Surrogate-model predictions for materials that may not exist

Calculations on the PtSi(100) [Pnma]/LiF(100) [Fm$\bar{3}$m] interface with ML-r2SCAN+rVV10 with HSE06 band edges (remark: this method failed a lab check) yield a Schottky barrier height for electrons of 5.46 eV.
With ML-r2SCAN+rVV10, we obtain for amorphous Zn44In39Sb17 oxide (remark: a learned potential made the glass) a mass density of 6.32 g/cc.
Calculations on rhombohedral strontium pyroarsenate (Sr$_{2}$As$_{2}$O$_{7}$) (space group R$\bar{3}$m) with ML-HSE06 with spin-orbit coupling where it matters, over all directions yield a CBM effective mass of 0.44 m0.
With ML-r²SCAN, we obtain for trigonal NaBaRu$_{4}$Te$_{4}$ (space group P3) a B$_{0}$ of 58 GPa.
Calculations on Sb at the K position in orthorhombic KMgPO$_{4}$·H$_{2}$O (space group Pmn2$_{1}$) (in the growth limit that most favours this defect) with ML-r2SCAN with HSE06 band edges (remark: further charges may be stable) yield a formation energy with the Fermi level at midgap of 3.05 eV.
With ML-r²SCAN, we obtain for monoclinic K$_{2}$Co$_{2}$GePd$_{2}$Pt$_{16}$ (space group Cm) a bulk resistivity at room temperature of 38.2 μΩ-cm.
Calculations on a stack of two ZrSe monolayers with ML-r2SCAN+rVV10 (remark: this method failed a lab check) yield a work of adhesion of 0.483 J m-2.
Calculations on cubic YCu$_{7}$O$_{12}$ (space group Im$\bar{3}$) (at a temperature of 300 K) with ML-r²SCAN yield a lattice thermal conductivity κ$_{pure}$ of isotopically pure material of 11.5 W m⁻¹ K⁻¹.
With ML-HSE06+SOC, we obtain for the HgMgTe (Hg fraction 0.375)/CdSeTe (Te fraction 0.875) heterojunction on CdTe(001) (remark: this method failed a lab check) an E$_{c}$(CdSe$_{0.125}$Te$_{0.875}$) - E$_{c}$(Hg$_{0.375}$Mg$_{0.625}$Te) of -0.16 eV.
With ML-r2SCAN+rVV10, we obtain for (In$_{2}$O$_{3}$)$_{0.55}$(SiO$_{2}$)$_{0.279}$(ZnO)$_{0.171}$ glass (remark: a learned potential made the glass) an elastic modulus (E) of 99 GPa.
Calculations on rhombohedral Sc$_{2}$Tl$_{2}$N$_{3}$ (space group R3m) with ML-r²SCAN yield an estimated band gap of 0.00 eV.
With ML-r²SCAN, we obtain for CsGaHP3O10 (space group C2) (remark: without LO-TO splitting) a highest optical phonon frequency at Γ of 1650 1/cm.
Calculations on the Fe/O-terminated diamond(110) contact with ML-r2SCAN with HSE06 band edges (remark: this method failed a lab check) yield a Schottky barrier height for electrons of 3.48 eV.
With ML-r2SCAN+rVV10, we obtain for Sb$_{36}$Se$_{26}$S$_{38}$ glass (at.%) (remark: a learned potential made the glass) an elastic modulus (E) of 20.1 GPa.
Calculations on La2Ir2Al (space group C2/c) with ML-r²SCAN yield a free-carrier plasma frequency of 2.29 eV.
Calculations on CaAgBiS3 (space group C2) with ML-r²SCAN (remark: without LO-TO splitting) yield a highest optical phonon frequency at Γ of 270 1/cm.